Surrogate-model predictions

Q: What does ML-estimated hybrid DFT (HSE06) give for the Cu_Hf–Si_Zr center in HZO (HfZrO4) (Pc) (modeled as an ordered alloy)?
A: The Eb for (Cu_Hf–Si_Zr)²⁻ from Cu_Hf²⁻ + Si_Zr⁰ (positive means attraction) is 0.69 eV.

Task: estimate the ML-estimated hybrid DFT (HSE06) result for the Be_Hf–S_O center in baddeleyite-type hafnia (remark: shallow levels aren't counted).
Answer: (2+/0) thermodynamic transition level above the valence band edge 2.52 eV

Q: What does surrogate hybrid DFT (HSE06) give for the H_i–Li_i center in monoclinic zirconium dioxide?
A: The Eb for neutral pair from neutral constituents (positive means attraction) is 2.61 eV.

Task: estimate the surrogate hybrid DFT (HSE06) result for the B_Si–Na_i center in beta-silicon nitride.
Answer: Eb for Fermi level at the conduction band minimum (positive means attraction) -0.03 eV